Surrogate-model predictions

platinum (Pt), migration of the S_Pt–Va_Pt pair by ML-r2SCAN -> migration barrier 0.71 eV
GaP (F-43m), Pt migration by the interstitial mechanism, zinc-blende, charge 0 by ML-predicted HSE06 -> migration barrier 0.7 eV
Si3N4 (P63/m), Ta migration by the interstitial mechanism, β-phase, charge +1 by ML-HSE06 -> migration barrier 1.01 eV
zinc-blende boron arsenide, migration of the Mo_B–Va_B pair, +1 charge state by ML-r2SCAN -> migration barrier 3.81 eV
3C-silicon carbide, migration of the Sn_Si–Va_Si pair, +4 charge state by estimated r2SCAN -> migration barrier 5.51 eV
gallium nitride (GaN), Zr_i diffusion, +2 charge state by ML-predicted HSE06 -> migration barrier 1.81 eV
corundum alumina, Mn_i diffusion, +2 charge state by ML-r2SCAN -> migration barrier 3.55 eV
monoclinic hafnium oxide, migration of the In_Hf–Va_Hf pair, -5 charge state by ML-estimated r2SCAN -> migration barrier 2.47 eV